- YTlSb₆Se₈ (space group R-3m): ML-r2SCAN+rVV10 mean electron effective mass 0.203 m_e
- Rh₂CuBi₄O₁₀ (space group P2₁/c): ML-r²SCAN mean electron effective mass 6.0 m_e
- LaIrF₇ (space group P2₁/c): ML-r²SCAN mean electron effective mass 31 m_e
- ordered Ba₀.₈Ca₀.₂Se (space group R-3m): ML-r2SCAN+rVV10, without spin-orbit coupling, over all directions mean electron effective mass 0.45 m_e